Zn5CaAs4 (P-3m1) was studied in ML-DFT-r2SCAN, where its vibrational free energy (100 K) equals 20.1 meV/atom. BiPbLiCl6 (P-31c) was studied in ML-DFT-r2SCAN, where its r2SCAN gap without the coupling equals 3.54 eV. Ga3In4AgLa2 (P-4m2) was studied in ML-DFT-r2SCAN, where its sunlight absorbed by an opaque piece equals 37.1 %. K4La2Ga3OsO12 (P-3m1) was studied in ML-DFT-r2SCAN, where its cohesive energy equals 5.10 eV/atom. Within ML-DFT-r2SCAN, BaCaBO3F (P-6) is found to have a size of hydrostatic d of 0.16 pC/N. Within ML-DFT-HSE06, Sn12InGe3O31Cl (Fmm2) is found to have a density of 6.59 g/cm³. Within ML-DFT-r2SCAN, CuNi5Sc6 (Immm) is found to have a resistivity times mean free path of 8.6 ×10⁻¹⁶ Ω m². Within ML-r²SCAN+rVV10, CuK2Se2 (Immm) is found to have a formation energy with spin-orbit coupling of -0.91 eV/atom.